ML estimates (not first-principles results):

Formula & Functional & Remark & Valence-band edge of the film above that of the substrate [eV] \\
\hline
P21/m HfS3(001) on C2/c Ta2O5(111) & ML-r2SCAN+rVV10 with HSE06 band edges & - & 1.10 \\
CaCN₂ (112̄0) [R3̄m]/Ge₄As₂Te₇ (0001) [R3̄m] stack & ML-r2SCAN+rVV10 with HSE06 band edges & - & -0.92 \\
Bi₂OS₂ (001) [P4/nmm]/ZnO (112̄0) [P6₃mc] stack & ML-r2SCAN+rVV10 with HSE06 band edges & - & 1.33 \\
I-42d CaGeN2(001) on P42/mnm SnO2(110) & ML-r2SCAN+rVV10 with HSE06 band edges & - & 2.02 \\
P42/mbc PdSe(100) on I-42d ZnSnAs2(110) & ML-r2SCAN+rVV10 with HSE06 band edges & - & -0.37 \\
ZrGeO₄ (001) [I4₁/a]/PtP₂ (100) [Pa3̄] stack & ML-r2SCAN+rVV10 with HSE06 band edges & - & -3.47 \\
NaTmS₂ (0001) [R3̄m]/Bi₂MoO₆ (110) [Pca2₁] stack & ML-r2SCAN+rVV10 with HSE06 band edges & 4f levels left out & 1.59 \\
P-3m1 La2O2S(01-11) on Pm-3m Ca3BiN(100) & ML-r2SCAN+rVV10 with HSE06 band edges & - & -3.46 \\
NaMgAs (001) [P4/nmm]/Ge (110) [Fd3̄m] stack & ML-r2SCAN+rVV10 with HSE06 band edges & - & -0.52 \\
LaOBr (001) [P4/nmm]/ZnGeN₂ (100) [Pna2₁] stack, fit 2 & ML-r2SCAN+rVV10 with HSE06 band edges & - & -1.32 \\
SiO₂ (100) [P4₁2₁2]/CdSnAs₂ (101) [I4̄2d] stack & ML-r2SCAN+rVV10 with HSE06 band edges & - & -3.74 \\
PbS (100) [Fm3̄m]/Na₂S₅ (011) [Pnma] stack & ML-r2SCAN+rVV10 with HSE06 band edges & - & 1.20 \\
Sb₂Te₃ (0001) [R3̄m]/MgF₂ (100) [P4₂/mnm] stack & ML-r2SCAN+rVV10 with HSE06 band edges & - & 6.54 \\
Mg₃Sb₂ (0001) [P3̄m1]/MgO₂H₂ (0001) [P3̄m1] stack & ML-r2SCAN+rVV10 with HSE06 band edges & - & 5.00 \\
BaO (100) [Fm3̄m]/PtO₂ (010) [Pnnm] stack & ML-r2SCAN+rVV10 with HSE06 band edges & - & 0.69 \\
ZrO₂ (001) [P4₂/nmc]/Ag₂BaSnS₄ (001) [I222] stack, fit 2 & ML-r2SCAN+rVV10 with HSE06 band edges & - & -3.37 \\
Ba₅Ta₄O₁₅ (0001) [P3̄m1]/CaH₂ (001) [Pnma] stack & ML-r2SCAN+rVV10 with HSE06 band edges & - & -2.14 \\
MgGeP₂ (110) [I4̄2d]/FeS₂ (100) [Pa3̄] stack & ML-r2SCAN+rVV10 with HSE06 band edges & - & 0.74 \\
P63mc CdSe(10-10) on P-3m1 HfS2(0001) & ML-r2SCAN+rVV10 with HSE06 band edges & - & 0.80 \\
Cu₃TaS₄ (110) [P4̄3m]/CuAlS₂ (101) [I4̄2d] stack & ML-r2SCAN+rVV10 with HSE06 band edges & - & -0.08 \\
MnF₂ (100) [P4₂/mnm]/Sr₂TiO₄ (001) [I4/mmm] stack & ML-r2SCAN+rVV10 with HSE06 band edges & - & -0.55 \\
FeS₂ (100) [Pa3̄]/WSe₂ (0001) [P6₃/mmc] stack & ML-r2SCAN+rVV10 with HSE06 band edges & - & -1.15 \\
AlInP₂ (100) [P4̄m2] [zincblende (110)]/Cu₃TaSe₄ (110) [P4̄3m] stack & ML-r2SCAN+rVV10 with HSE06 band edges & - & 0.00 \\
Pnnm RuSb2(110) on Pbca MnP(010) & ML-r2SCAN+rVV10 with HSE06 band edges & - & 0.29 \\